crystal	functional	remark	result
amorphous Si53Mg47 oxynitride with 39% N	ML-r2SCAN+rVV10	a learned potential made the glass	dens. 2.87 g/cc
Al3Mn on amorphous HfO2	ML-DFT-r2SCAN	a learned potential made the glass; this method failed a lab check	effective workfunction Φ_eff 3.43 eV
bilayer NbO3	ML-r2SCAN+rVV10	this method failed a lab check	separation work 0.413 J m⁻²
In0.1875Ga0.8125P0.8125Sb0.1875/Al0.5Ga0.5As on GaAs(001)	ML-HSE06 + SOC	this method failed a lab check	ΔEv (first layer relative to the second layer) 0.24 eV